Surrogate-model predictions

| Crystal | Functional | Remark | W_sep [J m-2] |
|---|---|---|---|
| rhombohedral PtTe (0001)/tetragonal MoSi2 (110) | ML-r2SCAN+rVV10 | - | 1.31 |
| R-3m B13C2(0001) on P63/mmc Zr3Al3C5(0001) | ML-r2SCAN+rVV10 | - | 3.49 |
| cubic NiAl (111)/orthorhombic SiS2 (100) | ML-r2SCAN+rVV10 | this method failed a lab check: work of separation | 0.62 |
| cubic NaCl (100)/monoclinic Ag2ZnSiO4 (010) | ML-r2SCAN+rVV10 | - | 0.56 |
| I4/mmm VNi3(101) on Pmn21 Cu2MgSiSe4(110) | ML-r2SCAN+rVV10 | this method failed a lab check: work of separation | 2.38 |
| orthorhombic NiSi (001)/B2 TbMg (100) | ML-r2SCAN+rVV10 | - | 3.36 |
| hexagonal VP (10-10)/tetragonal Y2BiO2 (001) | ML-r2SCAN+rVV10 | - | 2.34 |
| α-Ti3AlC2 (0001)/tetragonal Zr2Ni (101) | ML-r2SCAN+rVV10 | - | 3.48 |
| cubic LaAlO3 (110)/olivine-type Ca2GeO4 (010) | ML-r2SCAN+rVV10 | - | 1.64 |
| marcasite-type OsSb2 (010)/zircon-type HfSiO4 (110) | ML-r2SCAN+rVV10 | - | 0.3 |
| ZrSi2 (001)/CuAu (101) interface | ML-r2SCAN+rVV10 | this method has passed no lab check, and failed one on pairs that react | 2.59 |
| α-W (110)/orthorhombic FeB (001) | ML-r2SCAN+rVV10 | - | 5.09 |
| hexagonal Cr2AlC (10-10)/TaN (10-10) (P-6m2) | ML-r2SCAN+rVV10 | - | 1.72 |
| B2 YAg (110)/cubic LiBr (100) | ML-r2SCAN+rVV10 | this method failed a lab check: work of separation | 0.45 |
| trigonal TiTe2 (0001)/cubic Rb2Se (110) | ML-r2SCAN+rVV10 | this method failed a lab check: work of separation | 0.3 |
| Fm-3m Ir(111) on P6/mmm FeSn(10-10) | ML-r2SCAN+rVV10 | - | 3.62 |
| tetragonal WO3 (001)/α-B6O (01-12) | ML-r2SCAN+rVV10 | - | 2.23 |
| cubic HoTe (100)/CsCl-type NdCd (100) | ML-r2SCAN+rVV10 | - | 1.33 |
| anti-ThCr2Si2-type Gd2BiO2 (103)/tetragonal TiAlN2 (001) [rock salt (100)] | ML-r2SCAN+rVV10 | - | 1.46 |
| trigonal MgCl2 (0001)/orthorhombic InBr (010) | ML-r2SCAN+rVV10 | - | 0.2 |
| cubic NbO (100)/orthorhombic V2B3 (010) | ML-r2SCAN+rVV10 | - | 6.79 |
| F-43m ScNiSb(100) on Pm-3m RbCaF3(100) | ML-r2SCAN+rVV10 | - | 1 |
| hexagonal TaS2 (0001)/tetragonal AgAlS2 (101) | ML-r2SCAN+rVV10 | this method failed a lab check: work of separation | 0.37 |
| monoclinic ZrSe3 (001)/palmierite-type Ba3P2O8 (0001) | ML-r2SCAN+rVV10 | - | 0.28 |